a-Si0.74Lu0.26O1.479N0.261
functional: ML-r2SCAN with HSE06's shift
remark: a learned potential made the glass; this method failed a lab check
estimated Tauc band gap: 5.54 eV

orthorhombic VMnGe2 in Pmc2_1
functional: ML-r²SCAN
heat of formation: -0.18 eV/atom

amorphous 81.7SiO2·14.2Sc2O3·4.1La2O3
functional: an ML model of a learned potential
mass density: 2.82 g/cm³

cubic MgCuCoSn in F-43m
functional: ML-r²SCAN
shear modulus G: 49 GPa

monoclinic Ag2Mn2Y(PO4)3 in C2
functional: ML-HSE
estimated Eg: 3.39 eV

triclinic Li3Sc3As6PbCO24 in P-1
functional: ML-r²SCAN
heat of formation: -2.02 eV/atom

Cs2Cd2O3 in C2/m
functional: ML-r²SCAN
effective mass of electrons: 0.34 m₀

tetragonal Y3PdAl2 in P4/mmm, (102) facet
functional: ML-r²SCAN
E_vac − EF: 3.37 eV

orthorhombic GdIn2SbO8 in Cmmm
functional: ML-r²SCAN
bulk elastic modulus: 165 GPa

orthorhombic Ag2ZnIn in Cmcm
functional: ML-r2SCAN+rVV10
estimated Eg: 0.00 eV

SrPb2CdO6 in P4/m
functional: ML-HSE
estimated Eg: 1.43 eV

junction between Ga0.875Al0.125N and Al0.8125In0.1875N on a (0001) AlN substrate
functional: ML-HSE06 with spin–orbit coupling
remark: this method failed a lab check
valence-band offset (Al0.125Ga0.875N minus In0.1875Al0.8125N): 0.20 eV

Li5IrPt4In6 in F-43m, (111) surface
functional: ML-r2SCAN+rVV10
E_surf: 1.04 J m⁻²

amorphous Al44Si36Co11Zn9 oxide
functional: ML-r²SCAN
remark: a learned potential made the glass
low-frequency dielectric constant: 6.95

titanium monosilicide–cadmium selenide (000-1) interface
functional: ML-r²SCAN
interfacial energy: 0.23 J m⁻²

trigonal Ni2PtAl2Si in P3m1
functional: ML-r²SCAN
remark: without LO-TO splitting
highest-frequency Γ mode without LO–TO splitting: 404 cm-1

orthorhombic Ni7Pt3 in Pmm2
functional: ML-HSE
estimated Eg: 0.00 eV

Sn on InP(001)
functional: ML-r²SCAN
interfacial energy: 0.37 J m⁻²

Pca2_1 hafnium oxide (210) on a P6_3/mmc indium monoselenide (0001) substrate
functional: ML-r2SCAN+rVV10 with HSE06 band edges
valence-band offset (HfO2 minus InSe): -1.61 eV

antimony (01-12)/1L-GeS
functional: ML-r2SCAN+rVV10
unrelaxed work of adhesion: 0.40 J m⁻²

HfTi5Ba6 in Immm
functional: ML-r²SCAN
estimated Eg: 0.00 eV

amorphous 76.5WO3·23.5La2O3
functional: ML-r2SCAN+rVV10
remark: a learned potential made the glass
formation energy: -2.79 eV/atom

Ag3Mn gate on a-ZrO2
functional: ML-r²SCAN
remark: a learned potential made the glass
unrelaxed W_sep: 0.67 J m⁻²

antimony (0001) deposited on boron nitride (110) (zinc blende type)
functional: ML-r2SCAN+rVV10
remark: this method failed a lab check
interfacial cleavage energy: 0.28 J m⁻²

Ag2MgSiTe4 in I-4
functional: ML-r²SCAN
r2SCAN-calculated ε_inf: 7.93

tetragonal K2InGaO4 in I-4, (100) facet
functional: an ML model of the study of adsorption in HSE06+D4 (starting from r2SCAN's structures)
CO adsorption energy (HSE06+D4): -0.84 eV

junction between Ga0.4375In0.5625As and Al0.375Ga0.625As0.25Sb0.75 on a (110) InP substrate
functional: ML-HSE06 with spin–orbit coupling
remark: this method failed a lab check
valence-band offset (In0.5625Ga0.4375As minus Al0.375Ga0.625As0.25Sb0.75): -0.50 eV

Ba4Ta2O9 in P-6, temperature: 300
functional: ML-r²SCAN
r2SCAN-BTE orientationally averaged lattice thermal conductivity at room temperature in the isotopically pure limit: 1.24 W/mK

CuSi2Sb3 in Cc
functional: ML-r²SCAN
bulk elastic modulus: 62 GPa

P-3m1 HfSe2(0001) on Pmn21 Cu2CdSiSe4(010)
functional: ML-r2SCAN+rVV10 with HSE06 band edges
valence-band offset (HfSe2 minus Cu2CdSiSe4): -0.14 eV

junction between lead metastannate and potassium tantalate on a (001) La0.5Bi0.5Ga0.75In0.25O3 substrate
functional: an ML model of a dielectric-dependent hybrid with spin–orbit coupling
remark: this method failed a lab check
valence-band offset (PbSnO3 minus KTaO3): 0.69 eV

VScNi6 in P4/mmm
functional: ML-r²SCAN
bulk elastic modulus: 199 GPa